This document contains no calculations or measurements, only machine-learned estimates of what each named method would give. Some random noise has been added.

For a system consisting of one W atom in an interstitial position at the Si(111) face beneath a layer of ReSi (remark: an idealized interface), the ML-predicted r2SCAN interfacial dopant segregation energy is about -2.23 eV.
ML-predicted r2SCAN predicts the dopant segregation energy (best interface site relative to the semiconductor interior, negative if the interface is preferred) for Al occupying one Si site at the plane of contact between LaRh3 and Si(111) (remark: an idealized interface) to be -1.7 eV.
ML-predicted r2SCAN predicts the work of separation (relaxed, with the impurity staying on whichever surface gives the lower energy) for a layer of Ba(110) on a substrate of N-ended antiperovskite-type Ti3AlN(001) with 10.4 atoms of S per square nanometre sandwiched between them (remark: not checked against measurements) to be 1.37 J/m2.
Checked the ML-predicted r2SCAN relaxed adhesion energy (work per area to split the interface, minimized over which surface keeps the impurity) for a film of Au(111) on SrO(001) (rock salt structure) with 7.6 atoms of B per square nanometre at the interface (remark: not checked against measurements) and got 1.5 J/m2.
For the association energy (energy released on pairing, with all species neutral) for the nearest-neighbour configuration of an interstitial Ag atom and O at an interstitial site in zinc-blende InP, the ML-predicted HSE06 value is 0.5 eV.
Evaluating the segregation energy (best interface site versus semiconductor bulk, negative values favour pile-up) for a single Zn interstitial where Li (bcc) meets Si(001) (remark: an idealized interface) with ML-predicted r2SCAN gives about -2.0 eV.
The ML-predicted HSE06 value of the binding energy (cost of moving the two defects far apart, all species neutral) for a pair of adjacent defects in SiGe comprising substitutional Zn on the Si site and the Cd_Si substitutional defect is 0.7 eV.
The ML-predicted r2SCAN data give the interfacial dopant segregation energy for an extra Cl atom between lattice sites where TaSi2 meets Ge(110) (remark: an idealized interface) as -2.6 eV.
Here the neutral complex binding energy for a single Sn vacancy paired with substitutional Bi on the Sn site at nearest-neighbour distance in SnO is given by ML-predicted HSE06 as 0.58 eV.
With the ML-predicted r2SCAN+rVV10 functional, the relaxed interfacial work of separation for Si-ended 312 MAX-type Ti3SiC2(0001) covered first with P impurities at 1.0e15 cm⁻² and then with Sn(100) (remark: this method has passed no lab check, and failed one on pairs that react) works out to about 0.5 J/m².
In this work, the sequential binding energy (energy with which the preformed neutral cluster holds one further neutral interstitial) for an extra Hf atom between lattice sites added to a monovacancy with one Si substituted in its first shell in Ge (Fd-3m) at the ML-predicted HSE06 level is 3.25 eV.
For the neutral-pair binding energy (positive when the pair is more stable than its separate neutral parts) of Y substituting for Si as a nearest neighbour of one W atom in place of a host Si atom in 3C-SiC, ML-predicted HSE06 yields 1.1 eV.
For substitutional Se placed at the AuZn-on-Si(110) interface (remark: an idealized interface), we find the ML-predicted r2SCAN interface segregation energy to be -2.1 eV.
